Estimates, from a fitted model

For each compound: ML-estimated volume per atom [Å³]; ML-estimated room-temperature thermal conductivity [W/m·K]; ML-estimated Vickers hardness H_V [GPa]; ML-estimated modulus of rigidity [GPa]
K3TlCl6: 29.4, 0.8, 0.493, 6.7
EuLu2Ag2SnGe3: 21.5, 8, 3.03, 37.7
BiH7C4SI2O2: 15.90, 1.1, 1.36, 6.3
Sr3BiCl3O3: 21.7, 1.2, 1.93, 20.8
TlZn2S2: 21.7, 1.3, 1.20, 18.8
NaBr0.9Cl0.1O3 (P2_13): 15.20, 1.4, 1.96, 16.6
CaGa10Os2: 17.98, 5.0, 5.2, 54
Ba2YFeO5: 16.46, 2.8, 5.2, 46.9